Machine-learning estimates (not first-principles results)

Crystal	Space group	Method	Largest shear thickness coupling k2 [%]
Ba₃Mg₅In₂O₁₁	F4̄3m	ML-DFT-r2SCAN	2.0
La₃Y₃Si₆Sn₄O₂₇	C2	ML-DFT-r2SCAN	2.7
ScAl₂N₃	Cc	ML-DFT-r2SCAN	9.6
Ba(VO)₂(PO₄)₂	Fdd2	ML-r2SCAN+U and HSE06	2.5
RbCoAs₃O₉	P6̄c2	ML-r2SCAN+U and HSE06	0.0
AcAlGe2O7	C2	ML-DFT-r2SCAN	7.6
CaGa₄O₇	Pmn2₁	ML-DFT-r2SCAN	21.5
Ca₃MgSnTe₅	R3m	ML-DFT-r2SCAN	2.7
Zn3ScAlSe6	R3	ML-DFT-r2SCAN	0.2
Sc4VSi2WO12	R3	ML-r2SCAN+U and HSE06	1.9
Al7In3Ga14N24	F-43m	ML-DFT-r2SCAN	0.9
Si₂NiGe₄N₂O₁₀	P1	ML-DFT-r2SCAN	3.0
Al₅As₃S₃	Pmm2	ML-r2SCAN+rVV10 and r2SCAN	2.0
LiBH₄N₄	P4̄3m	ML-DFT-r2SCAN	1.3
RbNiBrO6	P312	ML-DFT-r2SCAN	0.6
CdSr₃Zr₄O₁₂	Pm	ML-DFT-r2SCAN	0.4
RbAlC2Se6	R3	ML-r2SCAN+rVV10 and r2SCAN	1.4
Mg₂BaSbO₆	P1	ML-r2SCAN+U and HSE06	8.5
FeGa₂N₃	Cc	ML-DFT-r2SCAN	0.6
MgCoMo₂O₈	P1	ML-r2SCAN+U and HSE06	1.0
BaLa₆Si₃B₆O₂₄F₂	P3m1	ML-DFT-r2SCAN	1.1
BeZnSi2As4	I-4	ML-DFT-r2SCAN	0.2
CaGa₂As₂O₇	R32	ML-DFT-r2SCAN	0.3
NpW₂O₉	Pc	ML-DFT-r2SCAN	4.2